Machine-learning estimates, not calculations

{"formula": "monoclinic HfO2", "sg": "P21/c", "case": "substitutional Cd on the Hf sublattice paired with O at a Hf site", "xc": "surrogate HSE06", "remark": "shallow levels aren't counted", "transition level for 0/-1 relative to the VBM [eV]": 1.42}
{"formula": "4H-SiC", "case": "first-neighbour pair formed by the Ti-on-C substitution and a single C interstitial", "xc": "estimated HSE06", "remark": "shallow levels aren't counted", "ε(+1/0) − E_V [eV]": 1.63}